Estimated by a model fitted to DFT

When ZnSnSb₂(110) [I-42d]/KBr(110) [Fm-3m] is calculated with surrogate r2SCAN+rVV10, the work of separation is 0.45 J/m².
We ran surrogate r2SCAN+rVV10 on Ccce AuSn4(010) on Pnma BiF3(010) (remark: this method failed a lab check: work of separation) and found that its work of separation is 0.3 J/m².
We ran surrogate r2SCAN+rVV10 on Au(001) on HfO2(210) (polar orthorhombic hafnia structure) (remark: this method failed a lab check: a work of adhesion's change between two substrates) and found that its work of separation is 0.96 J/m².
We ran surrogate r2SCAN+rVV10 on PrPt₂(110) [Fd-3m]/SnWO₄(010) [Pnna] (remark: this method failed a lab check: work of separation) and found that its work of separation is 1.96 J/m².